These calculated values have been blurred a little, so none is exact

Y2O3, Zn on the Y site paired with a Y vacancy carrying total charge -4, bixbyite | approximate r2SCAN (remark: The guest and the vacancy have formal charges of one sign, so they may repel, and be kept together only by the definition) | rate-limiting migration barrier (in all three dimensions): 2.31 eV
wurtzite AlN, Li on Al's site next to S on N's site | approximate HSE06 | binding energy (positive if they attract) (Li_Al(-1) + S_N(+1) → Li_Al–S_N(0)): 1.64 eV
crystalline InGaZnO4, with Ga and Zn ordered in rows, Li_Zn-Zn_Ga pair | approximate HSE06 | thermodynamic -1/-2 level above the valence band: 1.13 eV
4H-SiC, 1NN complex of a single F interstitial with one C atom in place of a host Si atom | approximate HSE06 (remark: the host may rearrange around C_Si–F_i(+1); C_Si–F_i can rearrange into a lower defect) | transition level for +1/-1 relative to the VBM: 1.57 eV
β-Ga2O3 [C2/m], S_O-Sn_Ga complex | approximate HSE06 | binding energy (positive if they attract) (between neutral defects): 0.21 eV
monoclinic HfO2, substitutional N on the O site adjacent to the Y-on-Hf substitution | approximate HSE06 | pair binding energy (N_O(+4) + Y_Hf(-1) → N_O–Y_Hf(+3)): 1.98 eV
zinc-blende ZnS [F-43m], vacancy left by a missing Zn atom with the Cl_S substitutional defect as its nearest neighbour | approximate HSE06 (remark: the host may rearrange around Cl_S–v_Zn(+1)) | binding energy of the pair in charge state +1: 0.83 eV
wurtzite GaN, nearest-neighbor pair of interstitial H and a Mn_Ga substitution | approximate HSE06 | binding energy at E_F = the valence band's top: -0.35 eV
HfZrO4 [Pc], extra H atom between lattice sites in the first coordination shell of the La-on-Hf substitution, an ordered alloy | approximate HSE06 (remark: the host may rearrange around La_Hf–H_i(+2); the host may rearrange around La_Hf(+1)) | binding energy of the complex formed via La_Hf(+1) + H_i(+1) → La_Hf–H_i(+2): -0.1 eV
β-Si3N4, Ti_Si-V_Si pair | approximate HSE06 (remark: the host may rearrange around Ti_Si–v_Si(-2); Ti_Si–v_Si(-4) may not be converged; Ti_Si–v_Si can rearrange into a lower defect) | ε(-2/-4) above the valence band maximum: 2.67 eV
Si [Fd-3m], H_i carrying total charge -1, diamond-cubic | approximate HSE06 | migration barrier (in all three dimensions): 0.56 eV
anatase TiO2 [I41/amd], Nb_Ti substitutional defect paired with the F-on-O substitution at nearest-neighbour distance | approximate HSE06 | equilibrium binding energy at the conduction band's bottom: -0.41 eV
monoclinic ZrO2, complex of Sr at a site normally held by Zr and Si at a site normally held by Zr at nearest-neighbour separation | approximate HSE06 (remark: the host may rearrange around Si_Zr–Sr_Zr(0)) | 0/-2 thermodynamic level (from VBM): 1.32 eV
HfSiO4 [I41/amd], Si atom occupying a Hf site beside an Al_Si substitution | approximate HSE06 (remark: Al_Si–Si_Hf(+1) can rearrange into a lower defect; Al_Si–Si_Hf can rearrange into a lower defect; the host may rearrange around Al_Si–Si_Hf(+1)) | pair binding energy at total charge +1: 0.88 eV
α-quartz SiO2, nearest-neighbor pair of an extra, interstitial fluorine atom and boron in place of one silicon atom | approximate HSE06 (remark: B_Si–F_i(-2) is lower with its parts further apart; B_Si–F_i can rearrange into a lower defect; F_i can rearrange into a lower defect) | fixed-charge binding energy for B_Si(-1) + F_i(-1) → B_Si–F_i(-2): -1.57 eV